Surrogate-model predictions

crystal & symmetry & system & functional & remark & result \\
\hline
HfO2 & P21/c & vanadium migration by the interstitial mechanism, monoclinic, charge +1 & surrogate HSE06 & - & migration barrier 2.76 eV \\
ordered Hf$_{0.5}$Zr$_{0.5}$O$_{2}$ & Pc, no. 7 & iron-rhenium pair (Fe$_{\mathrm{Hf}}$–Re$_{\mathrm{Hf}}$), an ordered alloy & estimated HSE06 & shallow levels aren't counted & transition level above valence band (0/-1) 3.17 eV \\
β-Ga2O3 & C2/m & C on O's site next to Ge on Ga's site & estimated HSE06 & - & binding energy (positive if they attract) (C_O(-2) + Ge_Ga(+1) → C_O–Ge_Ga(-1)) 1.61 eV \\
4H-CSi & - & magnesium-lithium pair (Mg$_{\mathrm{Si}}$–Li$_{\mathrm{i}}$) & estimated HSE06 & shallow levels aren't counted & transition level above valence band (+1/0) 0.27 eV \\
wurtzite GaN & P6$_{3}$mc, no. 186 & lithium-nitrogen pair (Li$_{\mathrm{Ga}}$–N$_{\mathrm{i}}$) & ML-predicted HSE06 & - & binding energy (positive if they attract) (Li_Ga(0) + N_i(+2) → Li_Ga–N_i(+2)) 3.71 eV \\
c-Si & - & silver at a substitutional site neighboring vanadium in an interstitial position & ML-estimated HSE06 & shallow levels aren't counted & transition level above valence band (+2/+1) 0.13 eV \\
zinc-blende AsGa & F$\bar{4}$3m, no. 216 & fluorine-lithium pair (F$_{\mathrm{As}}$–Li$_{\mathrm{Ga}}$) & ML-HSE06 & - & binding energy (positive if they attract) (F_As(0) + Li_Ga(-2) → F_As–Li_Ga(-2)) 1.33 eV \\